Machine-learning estimates, not calculations

R3m InSe(0001) on F-43m BN(111)B was studied in ML-estimated r²SCAN+rVV10, where its interface separation energy equals 0.45 J m-2.